Ba$_{2}$La$_{3}$Ti$_{3}$O$_{12}$F (P6$_{3}$/m, no. 176) by ML-r2SCAN -> compression modulus 121 GPa
Sn$_{2}$C$_{6}$IN$_{5}$ (P$\bar{1}$, no. 2), I$_\text{i}$ by ML-DD-RSH-CAM (remark: further charges may be stable) -> (1+/0) charge transition level above the VBM 1.70 eV
Tl$_{6}$Pd$_{2}$Pt$_{4}$O$_{21}$ (Fd$\bar{3}$m, no. 227) by ML-r²SCAN+U -> conduction-band effective mass 0.46 m_0
SrLa$_{6}$Ni$_{2}$Ag$_{4}$Au (Cmmm, no. 65) by ML-r2SCAN -> plasma frequency 3.17 eV